Machine-learning estimates for materials that may not exist (not calculations):

1. CsAg3S2 (C2/m), (131) surface: ML-r2SCAN+rVV10 surface energy γ 0.46 J m-2
2. Al-terminated Ti2AlC(0001)/Cd(0001) interface: ML-r2SCAN+rVV10 (remark: this method failed a lab check) work of separation W_sep 1.37 J m-2
3. YGa6 deposited on Si(100): ML-r2SCAN with HSE06 band edges (remark: this method failed a lab check) φ_Bn 0.23 eV
4. CaTiO3(001)/Pd(111) interface: ML-r2SCAN+rVV10 with HSE06 band edges φ_Bn 0.75 eV
5. Ta21.7Y9.3Mg6.4O38.8N23.8 glass: ML-r2SCAN with HSE06's shift (remark: a learned potential made the glass; this method failed a lab check) predicted Tauc gap energy E_T 3.51 eV
6. a-Sc0.8P0.2O on top of InAs: ML-r2SCAN with hybrid band edges (remark: a learned potential made the glass; this method failed a lab check) electron injection barrier 3.12 eV
7. Sr3CaPr2Sb2O12 (P63mc, no. 186): ML-r²SCAN average linear thermal expansion coefficient at 300 K 9.2 ×10⁻⁶ K⁻¹
8. In2TeS (P4/mmm, no. 123): ML-r2SCAN+rVV10 elastic shear modulus 23.8 GPa
9. Fm-3m Pd(111) on R-3 ZnPtF6(12-32): ML-r2SCAN+rVV10 with HSE06 band edges (remark: this method failed a lab check) φ_Bn 1.06 eV
10. SrCaZr7O16 (R-3, no. 148), at a temperature of 300 K: ML-r²SCAN phonon thermal conductivity of the isotopically pure crystal 5.4 W/mK
11. Zn4Hf3Se7(Se2) (P212121): ML-r2SCAN0 (remark: without LO-TO splitting) highest Γ-point phonon frequency 269 1/cm
12. amorphous SiO2–HfO2 dielectric stack incorporating a layer of U–La–O with cation fractions of 75% U and 25% La: ML-r²SCAN (remark: a learned potential made the glass; this method failed a lab check; the HfO2 is largely crystalline) gate threshold voltage shift -0.266 V